Surrogate-model predictions for real and hypothetical materials (not simulated directly).

| Crystal | Space group | System | Method | Remark | Result |
|---|---|---|---|---|---|
| Na6CdCl8 | Fm-3m | O on Cl's site | ML-r2SCAN with HSE06 band edges | further charges may be stable | transition level above valence band (+1/0) 1.76 eV |
| HgCuF7 | P-1, triclinic | - | ML-r2SCAN | - | estimated band gap 0.43 eV |
| CoAl(110) on TaC(001) (rock salt structure) | - | - | ML-r2SCAN+rVV10 | this method failed a lab check | work of separation 2.77 J/m² |
| Zn on top of β-Ga2O3(100) | - | - | ML-r2SCAN with HSE06 band edges | this method failed a lab check | electron barrier 0.32 eV |
| Ga2CaS4 | Fddd, orthorhombic | magnesium atom occupying a gallium lattice site | ML-HSE06 | further charges may be stable | transition level above valence band (0/-1) 0.48 eV |
| HgSn10Na2B16H6 | P-1, triclinic | - | ML-HSE06 | - | estimated band gap 1.14 eV |
| Zn7GdSi8C7O10 | R3m, rhombohedral | V_C migration, ion charge: 2, path: the easiest | ML-HSE06 on a learned potential's paths | - | migration barrier 2.70 eV |
| β-AlGaO3/β-Al0.75Ga1.25O3 on β-Al0.5In0.5GaO3(010) | - | - | an ML model of a dielectric-dependent hybrid + SOC | this method failed a lab check | hole barrier from the first layer into the second -0.03 eV |
| Sn2Pd4CaBa | P6_3mc, hexagonal | - | ML-r2SCAN | - | plasma frequency 5.05 eV |
| ScBr2 | P63/mmc | (0001) surface | ML-r2SCAN+D4 | - | ionization energy 4.14 eV |
| Bi4Au3La3 | I-43d, cubic | carbon atom occupying a bismuth lattice site | ML-r2SCAN+rVV10 with HSE06 band edges | further charges may be stable | transition level above valence band (0/-1) 0.20 eV |
| Rh3PrB2 | P6/mmm, hexagonal | - | ML-r2SCAN | - | phonon-limited resistivity at 300 K 34.2 μΩ cm |
| Al2TaC3 | P6_3/mmc, hexagonal | - | ML-r2SCAN+rVV10 | - | estimated band gap 0.00 eV |
| Y2Cu5Bi | C2/m | - | ML-r2SCAN | - | estimated band gap 0.00 eV |
| ScCu on top of β-Ga2O3(010) | - | - | ML-r2SCAN with HSE06 band edges | this method failed a lab check | electron barrier 0.06 eV |
| C13H9AgN4O3 | Cc | - | ML-r2SCAN+rVV10 | - | shear modulus 6.7 GPa |